Machine-learning estimates, not calculations

crystal & system & functional & migration barrier [eV] \\
\hline
β-Ga$_{2}$O$_{3}$ & interstitial molybdenum (Mo$_\text{i}$) diffusion, charge state 0 & surrogate DFT-r2SCAN & 1 \\